These calculated values have been blurred a little, so none is exact

## wurtzite AlN in P63mc, Ca_Al-O_N pair
approximate HSE06 results
location of ε(+1/0) above the valence band edge: 0.14 eV

## rock-salt MgO, Al at a site normally held by Mg directly beside the B-on-Mg substitution
approximate HSE06 results
remark: Al_Mg–B_Mg(-1) has rearranged away from the named sites; Al_Mg–B_Mg can rearrange into a lower defect
ε(+1/-1) − E_V: 6.04 eV

## 3C-SiC in F-43m, first-neighbour pair formed by the N_C substitutional defect and P occupying one Si site
approximate HSE06 results
energy of the +2/0 transition above the valence band top: 2.05 eV

## alpha-quartz SiO2 in P3221, O_i interstitial
approximate HSE06 results
transition level above valence band (-1/-2): 4.84 eV

## HfZrO4 in Pc, Sr on the Hf site paired with Ta substituting for Hf, an ordered alloy
approximate HSE06 results
remark: the host may rearrange around Sr_Hf–Ta_Hf(+1)
transition level for +1/-1 relative to the VBM: 1.53 eV

## cubic Y2O3 in Ia-3, vacancy left by a missing Y atom and the F-on-O substitution side by side
approximate HSE06 results
remark: at or just beyond a band edge in HSE06
(-2/-4) level measured from the valence band maximum: 5.77 eV

## monoclinic HfO2 in P21/c, C on O's site next to Sn on Hf's site
approximate HSE06 results
transition level above valence band (+2/-2): 2.97 eV

## diamond, As_C-Sn_C complex
approximate HSE06 results
remark: As_C–Sn_C(+1) may not be converged; As_C–Sn_C(0) may not be converged
location of ε(+1/0) above the valence band edge: 4.29 eV

## monoclinic Ga2O3, O vacancy directly beside Si on the Ga sublattice
approximate HSE06 results
remark: Si_Ga–v_O(+3) has rearranged away from the named sites
ε(+3/+1) above the valence band maximum: 3.39 eV

## bulk hexagonal BN, N at a B site next to a H atom at an interstitial site
approximate HSE06 results
remark: at or just beyond a band edge in HSE06
transition level for +2/+1 relative to the VBM: -0.18 eV

## rhombohedral perovskite LaAlO3, first-neighbour pair formed by N occupying one O site and a single Ca atom replacing La
approximate HSE06 results
remark: Ca_La–N_O(+6) may not be converged; Ca_La–N_O(+5) may not be converged
ε(+6/+5) above the valence band maximum: 0.46 eV

## β-Si3N4, Ge on Si's site next to P on Si's site
approximate HSE06 results
energy of the +1/-1 transition above the valence band top: 3.72 eV

## diamond cubic Si in Fd-3m, S on Si's site next to Se on Si's site
approximate HSE06 results
ε(+2/+1) above the valence band maximum: 0.57 eV

## hafnon, HfSiO4, P at a site normally held by Si as a nearest neighbour of Al occupying one Si site
approximate HSE06 results
remark: Al_Si–P_Si(-2) has rearranged away from the named sites; Al_Si–P_Si(-4) has rearranged away from the named sites; some electrons of Al_Si–P_Si(-4) may be the host's own
thermodynamic charge transition level (-2/-4) from the valence band: 6.53 eV

## θ-Al2O3, 1NN complex of one Hf atom in place of a host Al atom with Hf occupying one Al site
approximate HSE06 results
+2/+1 level, VBM-referenced: 5.3 eV

## diamond-cubic Ge, sulfur atom occupying a germanium site
approximate HSE06 results
transition level above valence band (+2/+1): -0.01 eV

## wurtzite BeO in P63mc, nearest-neighbor pair of a vacant O site and Li substituting for Be
approximate HSE06 results
remark: Li_Be–v_O(-3) is lower with its parts further apart; some electrons of Li_Be–v_O(-4) may be the host's own; Li_Be–v_O(-4) has rearranged away from the named sites; Li_Be–v_O(-4) may not be converged
transition level for -3/-4 relative to the VBM: 9.49 eV

## monoclinic ZrO2 in P21/c, single Cl atom replacing O adjacent to one Si atom in place of a host Zr atom
approximate HSE06 results
remark: Cl_O–Si_Zr(+5) can rearrange into a lower defect; Cl_O–Si_Zr(+5) may not be converged; the host may rearrange around Cl_O–Si_Zr(+3); the host may rearrange around Cl_O–Si_Zr(+5)
location of ε(+5/+3) above the valence band edge: 0.69 eV